# Learned estimates of DFT results for known or invented materials (not simulated directly)

At the ML-r²SCAN level, F10NNa3Pd (P21/m) (remark: without LO-TO splitting) shows a highest Γ-point phonon frequency of 1181 1/cm.
At the ML-r2SCAN+rVV10 level, As2K2Ni (Cmcm) (remark: without LO-TO splitting) shows a highest Γ-point phonon frequency of 316 1/cm.